Values estimated by a neural network for materials that may not exist (not first-principles results)

crystal	symmetry	functional	remark	result
amorphous Ta82La13Ag5 oxide	-	ML-r²SCAN+rVV10	a learned potential made the glass	volumetric mass density 7.5 g cm⁻³
In₁₆Sb₉Se₃	#13	ML-optB86b-vdW	-	formation energy per atom -0.1 eV atom⁻¹
(010)-oriented ScCuZn₂ surface	#63	ML-DFT (r2SCAN)	-	vacuum work function 3.6 eV
melt-quenched amorphous Ge–Si–Se–S (35 at.% Ge, 12 at.% Si, 14 at.% Se and 39 at.% S)	-	an ML model of a learned potential	-	volumetric mass density 3.3 g cm⁻³
largely disordered Zr₃Ni on top of a-Al₂O₃	-	ML-DFT (r2SCAN)	a learned potential made the glass; this method failed a lab check	effective workfunction Φ_eff 3.6 eV
amorphous SiO₂/HfO₂ with a mixed-oxide dipole layer (75% Sr, 25% Al)	-	ML-DFT (r2SCAN)	a learned potential made the glass; this method failed a lab check; the HfO2 is largely crystalline	gate threshold voltage shift -0.89 V
Pm-3m BaMoO3(110) on P3121 AlPO4(10-10), fit 2	-	ML-r²SCAN+rVV10 with HSE06 band edges	this method failed a lab check	Schottky barrier to the conduction band 1.2 eV
(102)-oriented Zn₃BeO₄ surface	#121	ML-r²SCAN+rVV10	-	ionisation energy 6.4 eV
WSi₂N₄ monolayer/NbSe₂ interface	-	ML-r²SCAN+rVV10 with HSE06 band edges	this method failed a lab check	Schottky barrier to the conduction band 2.4 eV
CaGa₂Bi	#123	ML-DFT (r2SCAN)	-	bare plasma frequency ωpl 6.8 eV
Li2NbO3(OH)	P21	ML-r²SCAN+rVV10	-	predicted bandgap energy 4.9 eV
RbTmS₂ (101̄4) on top of GeSb₂Te₄ (0001)	-	ML-r²SCAN+rVV10	this method failed a lab check	ideal work of separation (W_sep) 0.3 J/m²